Estimates for ideal, clean interfaces

{"formula": "P63/mmc Os(10-11) on I41md NbAs(103)", "xc": "ML-r²SCAN+rVV10", "work of separation [J/m²]": 3.85}
{"formula": "orthorhombic BaTiO3(010)/Bi2MgO6(100) stack", "xc": "ML-r²SCAN+rVV10", "work of separation [J/m²]": 1.58}